Calculated results with some random noise added

At the approximate DFT-HSE06 level, Ca on Al's site next to interstitial Cu in α-Al2O3 in R-3c (remark: the host may rearrange around Ca_Al–Cu_i(-2); the host may rearrange around Cu_i(-1)) shows an association energy (Ca_{Al}′ + Cu_{i}′ → (Ca_{Al}–Cu_{i})′′, energy cost of separating the pair) of 0.4 eV.
At the approximate DFT-HSE06 level, the P_{N}–F_{N} center in wurtzite GaN shows an association energy (F_{N}^× + P_{N}^× → (F_{N}–P_{N})^×, energy cost of separating the pair) of 0.39 eV.